Properties predicted by machine learning for known or invented materials.

| compound | space group | theory | band gap E_g including spin-orbit coupling (r2SCAN) [eV] |
|---|---|---|---|
| KBrCl | C2/m | ML-r2SCAN+SOC | 2.47 |
| AgAuBr2Cl2 | C2/c | ML-r2SCAN+SOC | 0.88 |
| La2Nb2O7Br2 | P4_2/m | ML-r2SCAN+SOC | 2.34 |
| zinc gallium telluride (Zn3Ga2Te6) | C2/c | ML-r2SCAN+SOC | 1.11 |